Values estimated by a neural network for known or invented materials.

[ML-r²SCAN+rVV10] amorphous Bi0.59Zr0.41 (remark: a learned potential made the glass): tensile modulus = 50.5 GPa
[ML-r²SCAN+rVV10] amorphous silicon lanthanum sodium oxynitride (Si0.72La0.18Na0.1O1.132N0.419) (remark: a learned potential made the glass): tensile modulus = 93 GPa
[ML-r²SCAN+rVV10] amorphous silicon tantalum oxynitride (Si0.79Ta0.21O0.762N0.895) (remark: a learned potential made the glass): tensile modulus = 152 GPa
[ML-r²SCAN+rVV10] amorphous Ta0.47Ge0.29Na0.24O1.87 (remark: a learned potential made the glass): tensile modulus = 70 GPa
[ML-r²SCAN+rVV10] amorphous In0.68Ge0.16Sb0.12As0.04 (remark: a learned potential made the glass): tensile modulus = 42.4 GPa
[ML-r²SCAN+rVV10] amorphous hafnium boron zirconium oxynitride (Hf0.64B0.28Zr0.08O0.854N0.671) (remark: a learned potential made the glass): tensile modulus = 145 GPa
[ML-r²SCAN+rVV10] amorphous silicon lutetium boron oxynitride (Si0.77Lu0.19B0.04O1.063N0.548) (remark: a learned potential made the glass): tensile modulus = 116 GPa
[ML-r²SCAN+rVV10] amorphous Ge10Te36S54 (remark: a learned potential made the glass): tensile modulus = 16.2 GPa
[ML-r²SCAN+rVV10] amorphous Al0.45Si0.31Zr0.24O1.78 (remark: a learned potential made the glass): tensile modulus = 110 GPa
[ML-r²SCAN+rVV10] amorphous Se0.65Ag0.35 (remark: a learned potential made the glass): tensile modulus = 30.9 GPa
[ML-r²SCAN+rVV10] amorphous silicon lanthanum oxynitride (Si0.83La0.17O0.522N0.928) (remark: a learned potential made the glass): tensile modulus = 151 GPa
[ML-r²SCAN+rVV10] amorphous Ta27Al27Hf24La22 oxide (remark: a learned potential made the glass): tensile modulus = 111 GPa
[ML-r²SCAN+rVV10] amorphous Zr0.69Si0.19Hf0.12Ox (remark: a learned potential made the glass): tensile modulus = 125 GPa
[ML-r²SCAN+rVV10] amorphous silicon yttrium aluminum oxynitride (Si0.66Y0.19Al0.15O0.84N0.66) (remark: a learned potential made the glass): tensile modulus = 143 GPa
[ML-DFT-r2SCAN] amorphous W-Si (50 at.% Si, balance W) (remark: a learned potential made the glass; the modulus is about 15% above a fully relaxed glass's): tensile modulus = 213 GPa
[ML-r²SCAN+rVV10] amorphous zirconium aluminum silicon oxynitride (Zr0.45Al0.32Si0.23O1.162N0.452) (remark: a learned potential made the glass): tensile modulus = 143 GPa
[ML-r²SCAN+rVV10] amorphous Ge0.36Zn0.32W0.21Bi0.11O1.84 (remark: a learned potential made the glass): tensile modulus = 54 GPa
[ML-r²SCAN+rVV10] amorphous Ta0.96Zr0.04O2.48 (remark: a learned potential made the glass): tensile modulus = 93 GPa
[ML-r²SCAN+rVV10] amorphous Ga0.63Te0.19Ge0.11Se0.07 (remark: a learned potential made the glass): tensile modulus = 60 GPa
[ML-DFT-r2SCAN] amorphous Y50Co23Ti19Ag8 (remark: a learned potential made the glass; the modulus is about 15% above a fully relaxed glass's): tensile modulus = 47.9 GPa
[ML-r²SCAN+rVV10] amorphous Si0.4Ba0.28Sr0.2Ti0.12O1.52 (remark: a learned potential made the glass): tensile modulus = 57 GPa
[ML-DFT-r2SCAN] amorphous Fe0.53Al0.36Mo0.11 (remark: a learned potential made the glass; the modulus is about 15% above a fully relaxed glass's): tensile modulus = 139 GPa
[ML-r²SCAN+rVV10] amorphous Te0.41Ge0.35Sb0.24 (remark: a learned potential made the glass): tensile modulus = 29.8 GPa
[ML-r²SCAN+rVV10] amorphous P0.55Si0.45O2.27 (remark: a learned potential made the glass): tensile modulus = 56 GPa